Machine-learning estimates, not calculations

Calculations on Fm-3m TaC(100) on P-3m1 MgBe2N2(10-11) with ML-estimated r²SCAN+rVV10 (remark: this method failed a lab check: work of separation) yield a work of separation (WoS) of 0.7 J/m2.
With ML-estimated r²SCAN+rVV10, we obtain for I4/mcm Ir3Si(001) on P6/mmm YSi2(10-10) a work of separation (WoS) of 4.4 J/m2.
With ML-estimated r²SCAN+rVV10, we obtain for P6/mmm NbAu2(10-10) on Pn-3m SiC2N4(111) (remark: this method failed a lab check: work of separation) a work of separation (WoS) of 2 J/m2.
With ML-estimated r²SCAN+rVV10, we obtain for the hexagonal YSi<sub>2</sub>(10-10)/cubic CoCr<sub>2</sub>O<sub>4</sub>(110) interface (remark: this method failed a lab check: work of separation) a work of separation (WoS) of 1.6 J/m2.
With ML-estimated r²SCAN+rVV10, we obtain for the orthorhombic Ga(111)/orthorhombic Sr<sub>2</sub>SnS<sub>4</sub>(100) interface (remark: this method failed a lab check: work of separation) a work of separation (WoS) of 0.8 J/m2.
With ML-estimated r²SCAN+rVV10, we obtain for the cubic FeSi(110)/tetragonal AgAlTe<sub>2</sub>(101) interface a work of separation (WoS) of 1.4 J/m2.
Calculations on Fd-3m LaMg2(110) on C2/m BaBiO3(111) with ML-estimated r²SCAN+rVV10 (remark: this method failed a lab check: work of separation) yield a work of separation (WoS) of 3.8 J/m2.
Calculations on the rhombohedral KNdTe<sub>2</sub>(0001)/rhombohedral Sr<sub>2</sub>NI(11-20) interface with ML-estimated r²SCAN+rVV10 yield a work of separation (WoS) of 0.4 J/m2.
With ML-estimated r²SCAN+rVV10, we obtain for the orthorhombic SrNbO<sub>3</sub>(010)/rhombohedral Ni<sub>3</sub>S<sub>2</sub>(10-11) interface a work of separation (WoS) of 1.9 J/m2.
With ML-estimated r²SCAN+rVV10, we obtain for the hexagonal Pd<sub>2</sub>Ge(10-10)/monoclinic BiO<sub>2</sub>(11-1) interface (remark: this method failed a lab check: work of separation) a work of separation (WoS) of 1.8 J/m2.
Calculations on Ru-terminated RuSi(111) (caesium chloride structure) covered by Re(0001) with ML-estimated r²SCAN+rVV10 (remark: this method has passed no lab check, and failed one on pairs that react) yield an interfacial cleavage energy of 4.2 J/m2.
With ML-estimated r²SCAN+rVV10, we obtain for Fm-3m InTe(110) on P63/mmc BN(0001) (remark: this method failed a lab check: work of separation) a work of separation (WoS) of 0.3 J/m2.
Calculations on the orthorhombic CaAg(010)/orthorhombic FeB(001) interface with ML-estimated r²SCAN+rVV10 yield a work of separation (WoS) of 2 J/m2.
Calculations on the cubic ThRh<sub>3</sub>(111)/orthorhombic AuSn<sub>4</sub>(001) interface with ML-estimated r²SCAN+rVV10 yield a work of separation (WoS) of 2.7 J/m2.
Calculations on the hexagonal TaB<sub>2</sub>(0001)/orthorhombic Na<sub>2</sub>PtO<sub>2</sub>(011) interface with ML-estimated r²SCAN+rVV10 (remark: this method failed a lab check: work of separation) yield a work of separation (WoS) of 1 J/m2.
Calculations on P4132 Ta3Al2C(100) on Pm-3n Nb3Ge(100) with ML-estimated r²SCAN+rVV10 yield a work of separation (WoS) of 4.8 J/m2.